Surrogate-model predictions

## LiTaO3, interstitially diffusing Si in the 0 charge state, rhombohedral
ML-estimated r2SCAN results
energy barrier for diffusion (excluding formation): 0.93 eV

## tetragonal ZrO2, Be(i), q = +2
ML-predicted HSE06 results
activation energy for migration: 1.18 eV

## SiC (F-43m), W(C) diffusing via V(C) with charge -2, 3C
surrogate r2SCAN results
hopping barrier for long-range diffusion: 4.21 eV

## zinc-blende GaSb, Mn_Ga bound to a nearest-neighbour Ga vacancy in the +1 charge state
ML-r2SCAN results
migration barrier: 1.47 eV